Estimates from a network trained on simulations for possibly hypothetical materials

| compound | symmetry | functional | ε1 at 633 nm |
|---|---|---|---|
| PuMg3Si8Pt2Rh8 | P-4 | ML-r²SCAN | 4.6 |
| NiAu2Zr6 | Immm, no. 71 | ML-r²SCAN | -3.5 |
| La18Gd4Ta6Ge9C3S24 | Pm, no. 6 | ML-r²SCAN | 7.0 |
| CsEuTe2 | R-3m, no. 166 | ML-r²SCAN+rVV10 | 3.8 |
| MgZr2Cr | C2/m, no. 12 | ML-r²SCAN | -2.4 |
| YPdAs2 | R3m, no. 160 | ML-r²SCAN | 0.1 |
| SrScBaAg | F-43m, no. 216 | ML-r²SCAN | -4.1 |
| Y3Ga3Ge2 | Cmcm, no. 63 | ML-r²SCAN | 4.6 |
| CsRh2P2 | I4/mmm | ML-r²SCAN | 7.6 |
| Ir2PtAu | P2_1/m, no. 11 | ML-r²SCAN | -22.1 |
| CaLaAgTa | P-4, no. 81 | ML-r²SCAN | -5.7 |
| Ni5Fe2N2 | P63/mmc | ML-r²SCAN+rVV10 | 1.6 |
| W2Ga5 | P4/mbm, no. 127 | ML-r²SCAN | -1.2 |
| CuHfAu4 | Cmmm, no. 65 | ML-r²SCAN | 3.5 |
| Sr2Al2Ge2IrRu | P-4m2 | ML-r²SCAN | 0.6 |
| Y5Ir2Ag2 | Cmce, no. 64 | ML-r²SCAN | -4.0 |
| Ti4AgRu5 | P4/mmm, no. 123 | ML-r²SCAN | 17.3 |
| Zr2Ir3Mg | P-3m1, no. 164 | ML-r²SCAN | 0.9 |
| Sr3GaN | Pm-3m, no. 221 | ML-r²SCAN | 2.4 |
| Sr2AuPt4Sb3 | P-4m2, no. 115 | ML-r²SCAN | -0.5 |
| Nb3Ga2SiPd | R-3m | ML-r²SCAN | 3.6 |
| VFe4Ga | C2/m, no. 12 | ML-r²SCAN | 1.6 |
| HfTiSi | Fmmm | ML-r²SCAN | 3.3 |
| PtMnAuZn | F-43m, no. 216 | ML-r²SCAN | -6.9 |